| formula | space group | case | method | remark | result |
|---|---|---|---|---|---|
| TiAl3/β-Ga2O3(-201) interface | - | - | ML-r²SCAN with HSE06 band edges | this method failed a lab check | electron barrier -0.35 eV |
| YPO4 | I41/amd | technetium substituting for oxygen (TcO) | ML-r²SCAN with HSE06 band edges | further charges may be stable | transition level above valence band (+1/0) 2.93 eV |
| YTaN | P4/nmm | (001) facet | ML-r2SCAN | - | adsorption energy of CO by r2SCAN -2.04 eV |
| BeGa2GeN4 | I-4 | - | ML-r2SCAN | - | electronic permittivity 5.28 |